Estimated by a model fitted to DFT

Formula & Functional & Remark & Interfacial work of separation [J/m²] \\
\hline
P63/mmc Mg(0001) on I41/a CaWO4(001) & estimated r²SCAN+rVV10 & this method failed a lab check: work of separation & 0.54 \\
film of ZrIr$_3$(111) (Pm$\bar{3}$m) on Pd$_2$Si(0001) (P$\bar{6}$2m) & estimated r²SCAN+rVV10 & - & 3.84 \\
Sn(100)/Mo-terminated A15-type Mo$_3$Si(110) stack & estimated r²SCAN+rVV10 & this method has passed no lab check, and failed one on pairs that react & 3.09 \\
Tl(0001) on VN(110) (rock salt structure) & estimated r²SCAN+rVV10 & this method has passed no lab check, and failed one on pairs that react & 1.45 \\
Fm-3m Ag(111) on P-3m1 Pd3P2S8(0001) & estimated r²SCAN+rVV10 & this method failed a lab check: work of separation & 0.34 \\
film of GeO$_2$(10$\bar{1}$0) (P3$_1$21) on MgAl$_2$C$_2$(0001) (P$\bar{3}$m1) & estimated r²SCAN+rVV10 & - & 2.5 \\
film of Nb$_2$GaC(0001) (P6$_3$/mmc) on Mg$_3$Sb$_2$(0001) (P$\bar{3}$m1) & estimated r²SCAN+rVV10 & this method failed a lab check: work of separation & 2.43 \\
P42/n Zr3Si(100) on Pm-3m Cu3Au(110) & estimated r²SCAN+rVV10 & - & 3.59 \\
film of RbSmS$_2$(11$\bar{2}$0) (R$\bar{3}$m) on RbF(100) (Fm$\bar{3}$m) & estimated r²SCAN+rVV10 & - & 0.45 \\
film of Co$_2$FeSi(110) (Fm$\bar{3}$m) on CoSi$_2$(110) (Fm$\bar{3}$m) & estimated r²SCAN+rVV10 & - & 3.96 \\
Pm-3n Nb3Ge(111) on P21/c Co2Al9(101) & estimated r²SCAN+rVV10 & - & 3.9 \\
film of Nb(110) (Im$\bar{3}$m) on MoO$_2$(100) (P4$_2$/mnm) & estimated r²SCAN+rVV10 & - & 3.31 \\
film of Mo$_2$C(101) (Pbcn) on TlErS$_2$(0001) (R$\bar{3}$m) & estimated r²SCAN+rVV10 & this method failed a lab check: work of separation & 1.36 \\
R-3m Cs2O(10-14) on P-62m SrP(10-10) & estimated r²SCAN+rVV10 & - & 1.18 \\
R-3m CuRhO2(10-14) on F-43m GaP(110) & estimated r²SCAN+rVV10 & - & 1.56 \\
film of AlInAs$_2$(100) (P$\bar{4}$m2) [zincblende (110)] on AlInP$_2$(100) (P$\bar{4}$m2) [zincblende (110)] & estimated r²SCAN+rVV10 & - & 2.09 \\